Task: estimate the ML-r2SCAN meta-GGA result for AgSb2O6 (C2/m).
Answer: intensity of the strongest IR band 1873 km/mol

Q: What does ML-r2SCAN meta-GGA give for LiBCl4 (P63mc)?
A: The effective hole mass parallel to the ab plane is 5.7 m_0.

Q: What does ML-r²SCAN+rVV10 give for Tl2Te2 (P-62m)?
A: The phonon cut-off frequency ν_max is 146 cm^-1.

Task: estimate the ML-r²SCAN+rVV10 result for AlCu3P2 (R-3m).
Answer: Im ε_inter at ħω = 3 eV 15.6